{"formula": "CaTeO4", "sg": "I4_1/a, #88", "xc": "ML-HSE06", "ε_inf": 3.3}
{"formula": "Ba2Sr(PO4)2", "sg": "C2/m, #12", "xc": "ML-r2SCAN", "ε_inf": 2.8}
{"formula": "HgCdTe2", "sg": "P-4m2, #115", "xc": "ML-HSE06", "ε_inf": 9}
{"formula": "Rb3Al(PO4)2", "sg": "C2/m, #12", "xc": "ML-HSE06, on the structure from r2SCAN", "HSE06 electronic dielectric constant": 2.4}
{"formula": "Cu2ZnGeS4", "sg": "Pmn2_1, #31", "xc": "ML-HSE06, on the structure from r2SCANh", "HSE06 electronic dielectric constant": 6.6}
{"formula": "LiNiCl3", "sg": "Pnma, #62", "xc": "ML-HSE06", "ε_inf": 3.3}
{"formula": "SnGe4O9", "sg": "C2, #5", "xc": "ML-r2SCAN", "ε_inf": 3.8}
{"formula": "Ca3SiH2", "sg": "Cmcm, #63", "xc": "ML-r2SCAN", "ε_inf": 11}
{"formula": "Au3Sn2Si3P6", "sg": "I-43m, #217", "xc": "ML-r2SCAN", "electronic contribution to the dielectric constant from r2SCAN": 22}
{"formula": "LiCrTiO4", "sg": "P4122", "xc": "ML-HSE06", "ε_inf": 4.3}
{"formula": "Mg2Fe2Co6Re3O9F18", "sg": "Pnma, #62", "xc": "ML-HSE06", "ε_inf": 3.1}
{"formula": "MgTa2S4", "sg": "Pnnm, #58", "xc": "ML-r2SCAN", "electronic contribution to the dielectric constant from r2SCAN": 12}